ML estimates for known or invented materials (not calculations)

[ML-r²SCAN with HSE06 band edges] Ag3Sn2Si3P6 in I-43m, B_P, growth conditions giving the lowest defect formation energy (remark: further charges may be stable): formation energy ΔEf with the Fermi level at the center of the bandgap = 1.58 eV